ML estimates for materials that may not exist (not first-principles results):

Crystal  Symmetry  System  Theory  Remark  Result
GaAs0.5Sb0.5/Cd0.625Mg0.375S interface, (001) orientation, at the in-plane lattice constant of InP  -  -  ML-HSE06 with spin–orbit coupling  this method failed a lab check  hole barrier from the first layer into the second 2.05 eV
amorphous Al67As33 oxynitride with 22% N  -  -  ML-r2SCAN  a learned potential made the glass  formation energy -2.35 eV/atom
amorphous Se-S-Si-Ge (21 at.% S, 18 at.% Si and 4 at.% Ge, balance Se)  -  -  ML-r2SCAN+D3  a learned potential made the glass  formation energy -0.26 eV/atom
KNO3  P4332  -  ML-r2SCAN+rVV10  -  formation energy -1.05 eV per atom
BiCa2Rh3  R-3m  -  ML-r2SCAN  -  plasma frequency 3.60 eV
CN8Si3Sr3Y2  P21  -  ML-r2SCAN  -  estimated band gap 1.93 eV
bilayer CuC2S2O6F6  -  -  ML-r2SCAN+rVV10  this method failed a lab check  work of separation 0.162 J/m²
ZrTaSnC  P-3m1  -  ML-r2SCAN  -  bulk modulus 159 GPa
In0.3125Ga0.6875As0.1875Sb0.8125/AlAs0.3125Sb0.6875 interface, (001) orientation, at the in-plane lattice constant of GaAs  -  -  ML-HSE06 with spin–orbit coupling  this method failed a lab check  electron barrier from the first layer into the second 0.01 eV
BeS  F-43m  -  ML-r2SCAN  -  mean linear thermal expansion at 300 K 6.6 ppm/K
CsH4In  I41/amd  -  ML-r2SCAN  -  mean electron effective mass 0.64 electron masses
AgRh2  Fd-3m  Rh–Ag antisite pair, charge: 0  ML-r2SCAN  -  energy to exchange two nearby atoms 0.48 eV
amorphous Ni72Zr21Si7 oxide  -  -  ML-r2SCAN+rVV10  a learned potential made the glass  Young's modulus 112 GPa
C4HfTc4  P1  -  ML-r2SCAN  -  shear modulus 148 GPa
Zr3Mo on amorphous HfSiO4  -  -  ML-r2SCAN  a learned potential made the glass  unrelaxed work of separation 2.71 J/m²
SrH6C4O6  P21/c  -  ML-r2SCAN+rVV10  -  bulk modulus 40.8 GPa